Surrogate-model predictions

surrogate HSE06 predicts that one Te atom in place of a host O atom adjacent to the F interstitial in anatase TiO2 has a binding energy (positive if they attract) (Te_O(+2) + F_i(-1) → Te_O–F_i(+1)) of 0.94 eV.